The following values are all machine-learning estimates of the named functional's results, rather than calculations or measurements. Some random noise has been added.

The ML-r²SCAN functional places the segregation energy (energy change on moving the dopant from inside the semiconductor to its most stable interface site) for Mo<sub>3</sub>Si on Si (110) with a single scandium interstitial at the interface (remark: an idealized interface) at -2.4 eV.
Note that the ML-r²SCAN segregation energy (minimum dopant energy over interface sites minus its energy within the semiconductor) for the Fe (bcc)/Ge (110) heterointerface hosting one copper atom in an interstitial position (remark: an idealized interface) is -1.8 eV.
Entry for the hydrogen–sodium complex (H_N–Na_i) in alpha-GaN: ML-HSE binding energy (positive means attraction) for neutral defects = 2.4 eV.
Turning to Pd on Ge's site next to interstitial Ni in zinc-blende SiGe (F-43m, an ordered alloy), the ML-HSE binding energy (positive if they attract) (between neutral defects) amounts to about 1.6 eV.
The binding energy (energy cost of separating the pair) for neutral pair from neutral constituents obtained with ML-HSE for an Au interstitial defect adjacent to Si-site Cr in zinc-blende Si0.5Ge0.5 (an ordered alloy) is 2.38 eV.
In this work, the energy of segregation (dopant at the optimal interface site minus dopant in the semiconductor) for germanium occupying one Si site sitting between the BaGe<sub>6</sub> film and the Si (110) surface (remark: an idealized interface) at the ML-r²SCAN level is -0.1 eV.
According to ML-HSE, the Eb (positive = bound) for neutral pair from neutral constituents for the C-Pt pair (C_Si–Pt_Si) in zinc-blende Si₀.₅Ge₀.₅ (ordered alloy structure) equals 0.2 eV.
For Mg on Ge's site next to Sc on Ge's site in zinc-blende SiGe (F-43m, an ordered alloy), ML-HSE gives the pair binding energy (energy released on pairing) for neutral pair from neutral constituents as 0.97 eV.
